ML-PBEsol + SOC gives orthorhombic Ti₄TcMn [#59] an electron-phonon resistivity at 300 K of 58 micro-ohm cm.
ML-DFT-PBEsol gives CoMgB$_{4}$ [Cmmm] an electron-phonon resistivity at 300 K of 20 micro-ohm cm.
ML-PBEsol + SOC predicts that AlCaSrBa$_{4}$Se [Imm2] has an electron-phonon resistivity at 300 K of 117 micro-ohm cm.
ML-DFT-PBEsol gives Ta$_{14}$NbSi$_{2}$Ni$_{3}$ [Im$\bar{3}$m] an electron-phonon resistivity at 300 K of 126 micro-ohm cm.
ML-DFT-PBEsol predicts that Pd8In2Sb [P4/mmm] has an electron-phonon resistivity at 300 K of 10 micro-ohm cm.
ML-DFT-r2SCAN predicts that Hf5ZrC5 [C2/m] has an electron-phonon resistivity at 300 K of 23 micro-ohm cm.
ML-DFT-PBEsol predicts that La5NSe4 [I4/mmm] has an electron-phonon resistivity at 300 K of 34 micro-ohm cm.
ML-DFT-r2SCAN gives NbCaP [Pnma] an electron-phonon resistivity at 300 K of 67 micro-ohm cm.
ML-PBEsol + SOC predicts that NiCrNb [R$\bar{3}$] has an electron-phonon resistivity at 300 K of 155 micro-ohm cm.
ML-DFT-r2SCAN gives Ru$_{2}$AcGe$_{2}$ [P4/nmm] an electron-phonon resistivity at 300 K of 49 micro-ohm cm.
ML-PBEsol + SOC predicts that MgSb$_{3}$ [Pm$\bar{3}$m] has an electron-phonon resistivity at 300 K of 24 micro-ohm cm.
ML-DFT-PBEsol predicts that orthorhombic Ga₂GeSbIr₁₂ [#51] has an electron-phonon resistivity at 300 K of 40 micro-ohm cm.
ML-DFT-PBEsol predicts that BiMnHfSb$_{7}$ [P4/nmm] has an electron-phonon resistivity at 300 K of 58 micro-ohm cm.
ML-DFT-r2SCAN gives Ir3Te8 [C2] an electron-phonon resistivity at 300 K of 77 micro-ohm cm.
ML-DFT-r2SCAN gives NiIn2 [Cmmm] an electron-phonon resistivity at 300 K of 8 micro-ohm cm.
ML-DFT-r2SCAN gives RuCoMg$_{2}$Sb$_{2}$ [Ibam] an electron-phonon resistivity at 300 K of 54 micro-ohm cm.